The numbers that follow are not calculations or measurements: all are machine-learned estimates of what the specified method would give. Some random noise has been added.

As for the Fe interstitial next to interstitial Cr in InGaZnO4, the binding energy (drop in energy from two distant neutral defects to one neutral pair) with ML-estimated HSE06 comes out at about 1.09 eV.
Based on ML-estimated HSE06, the pair binding energy (neutral charge states, negative if unbound) for Ti occupying one In site and interstitial Co on neighbouring sites in bixbyite In2O3 is estimated at about 0.5 eV.
Modelling a pair of adjacent defects in GeO2 (P42/mnm) comprising Ni at an interstitial site and a single Cu atom replacing Ge with ML-estimated HSE06, one finds that the neutral-pair binding energy (positive when the pair is more stable than its separate neutral parts) is 4.2 eV.
What does ML-estimated HSE06 give for the pairwise binding energy of As at a site normally held by O in the first coordination shell of the F interstitial in ZrO2 (P21/c) (remark: all defects neutral)? 1.8 eV.
For a system consisting of the Se vacancy and Sc on the W sublattice side by side in monolayer WSe2, the ML-estimated HSE06 defect binding energy (pair and separate parts all uncharged, positive means bound) is 0.8 eV.
At the ML-estimated HSE06 level, the defect-pair binding energy (all species neutral, positive for attraction) for monoclinic HfO2 with the B interstitial sitting right next to the Ca_Hf substitutional defect is 6.4 eV.
In this work, the pair binding strength (energy by which the neutral pair lies below its separate neutral constituents) for the Cu monovacancy as a nearest neighbour of vanadium at an interstitial site in Cu2O (Pn-3m) at the ML-estimated HSE06 level is 2.2 eV.
The binding energy (drop in energy from two distant neutral defects to one neutral pair) that ML-estimated HSE06 assigns to Zr occupying one Hf site adjacent to the Sc_i defect in hafnon, HfSiO4 is 0.8 eV.
